Estimates, from a fitted model

ML-estimated bandgap [eV]
Tl2PdSe10 is 1.20
Cd0.9Mn0.1S4Sc2 is 2.27
BrNa3O4W is 4.80
In0.22Ga0.78V4Se8 is 0.17
GeB3 is 1.98
Sc6Zn3In4S18 is 2.36
Bi4Br2S5 is 1.45
Re2.8Zr0.2Se7Cl7 is 1.32
Zr2Ru3Sb1.95Bi0.05 is 0.49
Mo0.13W0.87Se1.72S0.28 is 1.69
YZnO3 is 3.93
Ta1.8V0.2PdS6 is 0.76
YCrS3 is 1.04
Ga0.96Fe0.04Br3 is 3.51
Pb0.61Ga0.39Te is 0.57
MgB2Se4 is 2.85